Estimated by a model fitted to DFT

copper(110)/trimolybdenum silicide (110) junction by ML-estimated r2SCAN+rVV10 → work of separation 4.29 J/m²
titanium aluminide (101) deposited on sodium fluoride (110) by ML-estimated r2SCAN+rVV10 (remark: this method failed a lab check: a work of adhesion's change between two substrates) → work of separation 0.77 J/m²
lithium(100)/YPd3(110) junction by ML-estimated r2SCAN+rVV10 → work of separation 2.62 J/m²
aluminum phosphide (110)/BaCu2O2(001) junction by ML-estimated r2SCAN+rVV10 → work of separation 1.57 J/m²
TiGa3(112)/scandium dodecaboride (100) junction by ML-estimated r2SCAN+rVV10 → work of separation 3.21 J/m²
P-6m2 ZrTe(10-11) on F-43m NiMnSb(111) by ML-estimated r2SCAN+rVV10 → work of separation 2.57 J/m²
palladium diarsenide (111)/YCu5(0001) junction by ML-estimated r2SCAN+rVV10 → work of separation 2.7 J/m²
LaPt2(100)/nickel diantimonide (010) junction by ML-estimated r2SCAN+rVV10 → work of separation 2.25 J/m²
thorium mononitride (111)/PdCu3(110) junction by ML-estimated r2SCAN+rVV10 → work of separation 3.65 J/m²
K(110) on NaF(110) (rock salt structure) by ML-estimated r2SCAN+rVV10 (remark: this method failed a lab check: a work of adhesion's change between two substrates) → work of separation 0.44 J/m²
aluminum(111)/aluminum fluoride (01-12) junction by ML-estimated r2SCAN+rVV10 (remark: this method failed a lab check: work of separation) → work of separation 0.34 J/m²
NbIr(101)/ScPdSb(110) junction by ML-estimated r2SCAN+rVV10 (remark: this method failed a lab check: work of separation) → work of separation 2.86 J/m²
aluminum antimonide (110)/antimony telluride (0001) junction by ML-estimated r2SCAN+rVV10 → work of separation 0.19 J/m²
titanium nitride (001) deposited on sodium oxide (111) by ML-estimated r2SCAN+rVV10 (remark: this method failed a lab check: a work of adhesion's change between two substrates) → work of separation 0.42 J/m²
magnesium aluminate (110)/copper vanadium selenide (110) junction by ML-estimated r2SCAN+rVV10 → work of separation 1 J/m²
HfRu(100)/tungsten diselenide (0001) junction by ML-estimated r2SCAN+rVV10 (remark: this method failed a lab check: work of separation) → work of separation 1.51 J/m²